Predictions of a model fitted to DFT for materials that may not exist (not simulated directly):

| formula | method | remark | electron barrier [eV] |
|---|---|---|---|
| Pnnm NiSb2(010) on Fd-3m C(110), fit 2 | ML-r²SCAN+rVV10 with HSE06 band edges | this method failed a lab check | 4.1 |
| P21/m Ir4Si5(001) on Pnma BiCuS2(001) | ML-r²SCAN+rVV10 with HSE06 band edges | this method failed a lab check | 0.1 |
| film of C49 ZrSi2(021) on tetragonal CaHCl(001) | ML-r²SCAN+rVV10 with HSE06 band edges | this method failed a lab check | 2.4 |
| film of hexagonal Ti2AlC(0001) on cubic AlP(110) | ML-r²SCAN+rVV10 with HSE06 band edges | this method failed a lab check | 0.5 |
| film of rhombohedral Bi4Se3(0001) on monoclinic Y2Si2O7(110) | ML-r²SCAN+rVV10 with HSE06 band edges | this method failed a lab check | 3.3 |
| film of δ-Ni2Si(001) on rhombohedral SrCN2(01-12) | ML-r²SCAN+rVV10 with HSE06 band edges | this method failed a lab check | 1.9 |
| Fm-3m VH2(110) on P3221 SiO2(01-11) | ML-r²SCAN+rVV10 with HSE06 band edges | this method failed a lab check | 3.2 |
| Fd-3m Bi2Ir2O7(100) on C2/c Nb2O5(111) | ML-r²SCAN+rVV10 with HSE06 band edges | this method failed a lab check | 1.0 |
| Im-3m Cr(100) on F-43m ZnSe(110) | ML-r²SCAN+rVV10 with HSE06 band edges | this method failed a lab check | 0.5 |
| film of WC-type ZrTe(10-11) on rhombohedral KNdTe2(0001) | ML-r²SCAN+rVV10 with HSE06 band edges | this method failed a lab check; 4f levels left out | 1.2 |
| film of fcc Au(110) on monoclinic ZnWO4(110) | ML-r²SCAN+rVV10 with HSE06 band edges | this method failed a lab check | 0.8 |
| film of rhombohedral Bi(0001) on tetragonal MgAs4(100) | ML-r²SCAN+rVV10 with HSE06 band edges | this method failed a lab check | 0.8 |
| film of fcc Pd(111) on orthorhombic AlGaN2(010) [wurtzite (10-10)] | ML-r²SCAN+rVV10 with HSE06 band edges | this method failed a lab check | 2.5 |
| film of cubic TiN(100) on orthorhombic SrV2O6(001) | ML-r²SCAN+rVV10 with HSE06 band edges | this method failed a lab check | 0.5 |
| film of C40 TaGe2(10-11) on cubic KTaO3(100) | ML-r²SCAN+rVV10 with HSE06 band edges | this method failed a lab check | -0.1 |
| film of cubic FeNi3(110) on hexagonal AlN(10-10) | ML-r²SCAN+rVV10 with HSE06 band edges | this method failed a lab check | 3.0 |
| film of cubic CoGa(110) on chalcopyrite AgAlTe2(103), lattice match 4 | ML-r²SCAN+rVV10 with HSE06 band edges | this method failed a lab check | 1.2 |
| film of rhombohedral Pt3Te4(0001) on tetragonal AlInAs2(112) [zincblende (110)] | ML-r²SCAN+rVV10 with HSE06 band edges | this method failed a lab check | 0.8 |
| film of A15 Nb3Te(100) on rock-salt LiF(100) | ML-r²SCAN+rVV10 with HSE06 band edges | this method failed a lab check | 4.7 |
| film of NiAs-type RhTe(10-10) on PbFCl-type NdOCl(001) | ML-r²SCAN+rVV10 with HSE06 band edges | this method failed a lab check; 4f levels left out | 2.9 |
| film of hexagonal WC(10-10) on antiperovskite Sr3BiN(100) | ML-r²SCAN+rVV10 with HSE06 band edges | this method failed a lab check | 0.5 |
| film of hexagonal Cr2AlC(0001) on rhombohedral SmSI(0001) | ML-r²SCAN+rVV10 with HSE06 band edges | this method failed a lab check; 4f levels left out | 0.6 |
| film of hexagonal C(0001) on rhombohedral BaTiO3(11-20) | ML-r²SCAN+rVV10 with HSE06 band edges | this method failed a lab check | 1.2 |
| film of C15 PrMg2(100) on β-BaO2H2(001) | ML-r²SCAN+rVV10 with HSE06 band edges | this method failed a lab check; 4f levels left out | 1.4 |